Estimated by a model fitted to DFT

α-Al2O3, one Mn atom in an interstitial position and Fe occupying one Al site on neighbouring sites | ML-estimated HSE06 (remark: shallow levels aren't counted) | ε(+1/0) referenced to the valence band edge 3.96 eV
3C-SiC in F-43m, Ge in place of one Si atom paired with a F_i interstitial | ML-estimated HSE06 (remark: shallow levels aren't counted) | +1/-1 ionization level above the VBM 0.78 eV
zinc-blende GaAs in F-43m, In_Ga substitution paired with a F_i interstitial | ML-predicted HSE06 | binding energy (positive if they attract) (Fermi level at the conduction band's bottom) 0.04 eV
cubic BN, substitutional gallium on the boron sublattice beside a boron atom occupying a nitrogen site | ML-estimated HSE06 | binding energy for all-neutral constituents 0.45 eV
diamond-cubic Ge, C on the Ge sublattice as a nearest neighbour of Zn on the Ge sublattice | ML-estimated HSE06 | complex binding energy with E_F at the conduction band's bottom 0.4 eV
rock-salt MgO, Li on Mg's site next to Te on O's site | ML-predicted HSE06 | binding energy (positive if they attract) (between neutral defects) 2.51 eV
cubic In2O3, F_i interstitial paired with a Mn_i interstitial | ML-predicted HSE06 | binding energy for all-neutral constituents 2.19 eV
InGaZnO4 in P2/m, Li on Zn's site next to Si on In's site, an ordered alloy | ML-predicted HSE06 | binding energy (attraction positive) for Li_Zn(-1) + Si_In(+1) → Li_Zn–Si_In(0) 0.46 eV
zinc-blende ZnSe in F-43m, nearest-neighbor pair of silicon on the zinc site and substitutional nitrogen on the selenium sublattice | estimated HSE06 | reaction energy gain for N_Se(-1) + Si_Zn(+2) → N_Se–Si_Zn(+1) 1.34 eV
fluorite CaF2, Si(i)^+2 | ML-estimated HSE06 | migration barrier 1.44 eV
wurtzite AlN, nearest-neighbour pair of Sc occupying one Al site and Nb at a site normally held by Al | surrogate HSE06 | binding energy of the complex formed via Nb_Al(+2) + Sc_Al(0) → Nb_Al–Sc_Al(+2) 0.09 eV
polar orthorhombic HfO2, complex of nitrogen substituting for oxygen and sodium on the hafnium site | estimated HSE06 | energy released by the reaction N_O(+2) + Na_Hf(-3) → N_O–Na_Hf(-1) 1.95 eV
wurtzite GaN in P63mc, strontium on the gallium site beside germanium substituting for gallium | ML-predicted HSE06 | binding energy (positive if they attract) (Ge_Ga(+1) + Sr_Ga(-1) → Ge_Ga–Sr_Ga(0)) 0.55 eV
rhombohedral LaAlO3, extra K atom between lattice sites immediately neighbouring substitutional N on the O site | ML-estimated HSE06 | complex binding energy, N_O(+4) + K_i(+1) → N_O–K_i(+5) -0.31 eV
cubic diamond (C), first-neighbour pair formed by an extra Be atom between lattice sites and the P_C substitutional defect | ML-HSE06 (remark: shallow levels aren't counted) | transition level above valence band (+2/+1) 1.99 eV
2H-MoS2, complex of substitutional Ba on the Mo sublattice and Ga on the S site | surrogate HSE06 (remark: shallow levels aren't counted) | transition level for +2/+1 relative to the VBM 0.1 eV
Ga2O3, Co atom at an interstitial site with charge +2, β-phase | surrogate r2SCAN | diffusion barrier 0.28 eV
GeO2 in P3121, Co(i)^+1, α-quartz | estimated r2SCAN | migration energy 0.31 eV
rutile TiO2 in P42/mnm, interstitial Cr atom paired with a single La atom replacing Ti at nearest-neighbour distance | ML-estimated HSE06 (remark: shallow levels aren't counted) | E_C − ε(+3/+2) 2.97 eV
wurtzite BeO, B at a Be site beside Ag on the Be site | estimated HSE06 (remark: shallow levels aren't counted) | 0/-2 level, VBM-referenced 7.79 eV
Si, N on the Si site paired with a Si vacancy in the +1 charge state, diamond-cubic | estimated r2SCAN | migration barrier 2.78 eV
Si2N2O in Cmc21, Zr_i, q = 0, orthorhombic | surrogate r2SCAN | rate-limiting migration barrier 1.03 eV
zinc-blende SiGe in F-43m, Sb atom occupying a Si site beside K substituting for Ge, an ordered alloy | ML-HSE06 | binding energy of the neutral pair 1.48 eV
monoclinic ZrO2, Nb on Zr's site next to Zn on Zr's site | surrogate HSE06 | binding energy (positive if they attract) (Nb_Zr(+1) + Zn_Zr(0) → Nb_Zr–Zn_Zr(+1)) 0.25 eV
bixbyite Y2O3, first-neighbour pair formed by La occupying one Y site and interstitial C | ML-predicted HSE06 (remark: shallow levels aren't counted) | charge transition level (0/-1) below the conduction band minimum 2.03 eV
Hf0.5Zr0.5O2 in hafnia's polar orthorhombic form, with Hf and Zr in alternate (001) planes, substitutional Ca on the Hf sublattice next to Ge on the Zr site | surrogate HSE06 (remark: shallow levels aren't counted) | location of ε(0/-2) above the valence band edge 1.35 eV
wurtzite ZnO in P63mc, nearest-neighbour configuration of interstitial Li and an interstitial O atom | ML-estimated HSE06 | binding energy (positive if they attract) (Li_i(+1) + O_i(0) → Li_i–O_i(+1)) 0.26 eV
tetragonal rutile SnO2, first-neighbour pair formed by Mg at a site normally held by Sn and the O monovacancy | ML-HSE06 | binding energy associated with Mg_Sn(-2) + v_O(+2) → Mg_Sn–v_O(0) 2.32 eV
AlAs in F-43m, interstitially diffusing Sb in the -1 charge state, zinc-blende | ML-estimated r2SCAN | migration enthalpy 1.02 eV